# Properties predicted by machine learning for possibly hypothetical materials

Calculations on SrIn3CuSe6 (Pmc21) with ML-r2SCAN yield a vibrational free energy (1000 K) of -479 meV/atom.

Calculations on K4ScSbO6 (C2) with ML-r2SCAN yield a vibrational free energy (1000 K) of -266 meV/atom.

With ML-r2SCAN, we obtain for Sr5Al4Si6Sb4O29 (Cm) a vibrational free energy (1000 K) of -188 meV/atom.

With ML-r2SCAN, we obtain for Ba₂Ac₃Al₃Te₁₁ (P-1, No. 2) a vibrational free energy (1000 K) of -527 meV/atom.

Calculations on ordered Sn₀.₂₅Ge₀.₂₅Si₀.₅ (I-42d, No. 122) with ML-r2SCAN yield a vibrational free energy (1000 K) of -322 meV/atom.

Calculations on Rb3CoBr5 (I4/mcm) with ML-r2SCAN+U+rVV10 yield a vibrational free energy (1000 K) of -575 meV/atom.

Calculations on CeCo2Si2 (P63) with ML-r2SCAN yield a vibrational free energy (1000 K) of -311 meV/atom.

Calculations on CuAl₅S₈ (C2, No. 5) with ML-r2SCAN yield a vibrational free energy (1000 K) of -276 meV/atom.

With ML-r2SCAN+U, we obtain for CaCoO₂ (P-42₁m, No. 113) a vibrational free energy (1000 K) of -250 meV/atom.

Calculations on MnCuBe₆ (P4/mmm, No. 123) with ML-r2SCAN yield a vibrational free energy (1000 K) of -148 meV/atom.

With ML-r2SCAN, we obtain for Ga2ZnIn2S5 (Cm) a vibrational free energy (1000 K) of -390 meV/atom.

With ML-r2SCAN, we obtain for Sc₃Rh₂Ge₃ (Ama2, No. 40) a vibrational free energy (1000 K) of -380 meV/atom.

With ML-r2SCAN, we obtain for Lu₄Zn₂Cu₃Rh₆O₂₀ (P2₁/c, No. 14) a vibrational free energy (1000 K) of -223 meV/atom.

With ML-r2SCAN, we obtain for BaAlSiH (P3m1, No. 156) a vibrational free energy (1000 K) of -244 meV/atom.

With ML-r2SCAN, we obtain for Ca3Mg3Si2Ge2O14 (Cmc21) a vibrational free energy (1000 K) of -176 meV/atom.

Calculations on Na3SbO (Cm) with ML-r2SCAN yield a vibrational free energy (1000 K) of -393 meV/atom.

With ML-r2SCAN+U, we obtain for Lu5Cu3O12 (Pc) a vibrational free energy (1000 K) of -235 meV/atom.

Calculations on Ba₂AgTaO₆ (Fm-3m, No. 225) with ML-r2SCAN yield a vibrational free energy (1000 K) of -298 meV/atom.

With ML-r2SCAN, we obtain for LiVTe₂ (P-3m1, No. 164) a vibrational free energy (1000 K) of -433 meV/atom.

Calculations on MoO(SeO₃) (P2₁/c, No. 14) with ML-r2SCAN+U yield a vibrational free energy (1000 K) of -217 meV/atom.

Calculations on K₃Sb₃O₆(BO₃)₂ (P31m, No. 157) with ML-r2SCAN yield a vibrational free energy (1000 K) of -202 meV/atom.

With ML-r2SCAN+rVV10, we obtain for Ag₂ScAlSe₄ (I-4, No. 82) a vibrational free energy (1000 K) of -467 meV/atom.

With ML-r2SCAN, we obtain for Y4In9Bi3O23 (P2/c) a vibrational free energy (1000 K) of -269 meV/atom.

With ML-r2SCAN+rVV10, we obtain for RbLaBeTe3 (Cmcm) a vibrational free energy (1000 K) of -501 meV/atom.

With ML-r2SCAN, we obtain for Ra₄AgAuO₆ (P4/m, No. 83) a vibrational free energy (1000 K) of -387 meV/atom.

With ML-r2SCAN, we obtain for TmTlCN₂O₂ (P-3m1, No. 164) a vibrational free energy (1000 K) of -246 meV/atom.

With ML-r2SCAN+rVV10, we obtain for KCr₂Te₂Se (R-3c, No. 167) a vibrational free energy (1000 K) of -438 meV/atom.

Calculations on Na₂CuP (Cmcm, No. 63) with ML-r2SCAN+rVV10 yield a vibrational free energy (1000 K) of -385 meV/atom.

Calculations on ordered MgZnScTa₀.₅Nb₀.₅O₆ (P2₁/c, No. 14) with ML-r2SCAN+U yield a vibrational free energy (1000 K) of -206 meV/atom.

With ML-r2SCAN, we obtain for Na₄SnS₄ (P-42₁c, No. 114) a vibrational free energy (1000 K) of -390 meV/atom.

With ML-r2SCAN, we obtain for Ca₃Ti₂O₇ (Cmc2₁, No. 36) a vibrational free energy (1000 K) of -219 meV/atom.

Calculations on MgZrTc₇Mo₆ (I4mm, No. 107) with ML-r2SCAN yield a vibrational free energy (1000 K) of -347 meV/atom.